MgS/In0.25Al0.75P on GaAs(110); ML-HSE06 with spin–orbit coupling (remark: this method failed a lab check); electron barrier from the first layer into the second: -0.40 eV
Al0.75In0.25As–In0.625Ga0.375As0.75Sb0.25 heterointerface, pseudomorphic on GaP(001); ML-HSE06 with spin–orbit coupling (remark: this method failed a lab check); electron barrier from the first layer into the second: -0.33 eV
In0.9375Al0.0625As0.9375Sb0.0625/InP on GaSb(001); ML-HSE06 with spin–orbit coupling (remark: this method failed a lab check); electron barrier from the first layer into the second: 0.39 eV
GaSb0.6875P0.3125–Ge0.0625Si0.9375 heterointerface, pseudomorphic on In0.45Ga0.55As(110); ML-HSE06 with spin–orbit coupling (remark: this method failed a lab check); electron barrier from the first layer into the second: -0.66 eV